Surrogate-model predictions

Ru(0001) on YOF(0001) (rhombohedral oxyfluoride structure)
functional: ML-predicted r²SCAN+rVV10
remark: this method failed a lab check: a work of adhesion's change between two substrates
W_sep: 0.65 J m⁻²

cubic Cs₂GeF₆(111) covered by hexagonal ZnO(101̄0)
functional: ML-predicted r²SCAN+rVV10
W_sep: 0.54 J m⁻²

tetragonal Bi₂O₂Te(103) covered by γ-Ni(110)
functional: ML-predicted r²SCAN+rVV10
remark: this method failed a lab check: work of separation
W_sep: 2 J m⁻²

tetragonal TeO₂(100) covered by rhombohedral BaSnF₆(011̄2)
functional: ML-predicted r²SCAN+rVV10
W_sep: 0.43 J m⁻²

NaCl-type InTe(110) covered by pyrite-type PdAs₂(100)
functional: ML-predicted r²SCAN+rVV10
W_sep: 0.94 J m⁻²

hexagonal SrCuAs(0001) covered by orthorhombic TiSi(001)
functional: ML-predicted r²SCAN+rVV10
remark: this method failed a lab check: work of separation
W_sep: 0.91 J m⁻²

tetragonal SrMoO₄(001) covered by cubic BeSe(111)A
functional: ML-predicted r²SCAN+rVV10
W_sep: 0.65 J m⁻²

CsCl-type YbPd(111) covered by cubic ScPd₃(111)
functional: ML-predicted r²SCAN+rVV10
W_sep: 2.79 J m⁻²